ScMnP2Se8 (space group P-3) | ML-r2SCAN+rVV10 | bulk/shear modulus ratio: 1.63
tetragonal Er₄YCa₃ (space group P4₁2₁2, tetragonal) | ML-r2SCAN meta-GGA | bulk/shear modulus ratio: 1.55
tetragonal AgLaSc₂C (space group P4/mmm, tetragonal) | ML-r2SCAN meta-GGA | bulk/shear modulus ratio: 1.78
tetragonal InZn₂La₅ (space group I4/mcm, tetragonal) | ML-r2SCAN meta-GGA | bulk/shear modulus ratio: 2.62